Estimated by a model fitted to DFT

* cubic YMg(111)/rhombohedral Y2C(0001) interface: surrogate r2SCAN+rVV10 ideal work of separation 1.59 J/m²